Estimates for ideal, clean interfaces

Crystal, Functional, Remark, Result
CuScO2(11-20) [P63/mmc] covered by Zr3Te(100) [I-4], ML-predicted r2SCAN+rVV10, this method failed a lab check: work of separation, ideal work of separation (W_sep) 1.8 J/m2
CuAu(101) on HfO2(210) (polar orthorhombic hafnia structure), ML-predicted r2SCAN+rVV10, this method failed a lab check: a work of adhesion's change between two substrates, separation work 1 J/m2
SrBiO3(10-1) [P21/c] covered by CuCrO2(1-102) [R-3m], ML-predicted r2SCAN+rVV10, -, ideal work of separation (W_sep) 1.7 J/m2
ZrTe(10-11) [P-6m2] covered by Zr(0001) [P63/mmc], ML-predicted r2SCAN+rVV10, -, ideal work of separation (W_sep) 2.8 J/m2
I4/mmm Ca4Bi2O(001) on P213 RuGe(100), ML-predicted r2SCAN+rVV10, -, ideal work of separation (W_sep) 1.8 J/m2
P6222 TaGe2(10-11) on P63/mmc Mg(0001), ML-predicted r2SCAN+rVV10, -, ideal work of separation (W_sep) 1.8 J/m2
PdSi(101) [Pnma] covered by Ta4N5(100) [I4/m], ML-predicted r2SCAN+rVV10, -, ideal work of separation (W_sep) 2.2 J/m2
AlF3(10-11) [R-3c] covered by WN(0001) [P-6m2], ML-predicted r2SCAN+rVV10, this method failed a lab check: work of separation, ideal work of separation (W_sep) 1.4 J/m2
P-31m Ta2N(10-10) on Pm-3m TiRu(110), ML-predicted r2SCAN+rVV10, -, ideal work of separation (W_sep) 4.3 J/m2
PbSb2O6(10-11) [P-31m] covered by DyH2(110) [Fm-3m], ML-predicted r2SCAN+rVV10, this method failed a lab check: work of separation, ideal work of separation (W_sep) 2.5 J/m2
Pnnm OsSb2(010) on R3m GeTe(11-20), ML-predicted r2SCAN+rVV10, -, ideal work of separation (W_sep) 1 J/m2
P42/mnm CrO2(110) on F-43m InSb(110), ML-predicted r2SCAN+rVV10, this method failed a lab check: work of separation, ideal work of separation (W_sep) 1.4 J/m2
PtSb(10-10) [P63/mmc] covered by WSi2(101) [I4/mmm], ML-predicted r2SCAN+rVV10, -, ideal work of separation (W_sep) 2.1 J/m2
Au(001)/N-terminated Ta2N(11−21) (ε-Fe2N type), ML-predicted r2SCAN+rVV10, "this method has passed no lab check, and failed one on pairs that react", separation work 1.7 J/m2
P63/mmc Hf2S(0001) on Pnnm CaBr2(100), ML-predicted r2SCAN+rVV10, this method failed a lab check: work of separation, ideal work of separation (W_sep) 1 J/m2
K3Bi(10-11) [P63/mmc] covered by YCo5(10-10) [P6/mmm], ML-predicted r2SCAN+rVV10, this method failed a lab check: work of separation, ideal work of separation (W_sep) 1.3 J/m2